Rough figures, taken from calculations and perturbed at random

| Compound | Case | Method | Remark | Binding energy (positive if they attract) (Fermi level at the conduction band's bottom) [eV] |
|---|---|---|---|---|
| low quartz (SiO2) | C in place of one Si atom paired with Ga on the Si site | approximate HSE06 | some electrons of C_Si(-2) may be the host's own; the host may rearrange around C_Si(-2) | 0.29 |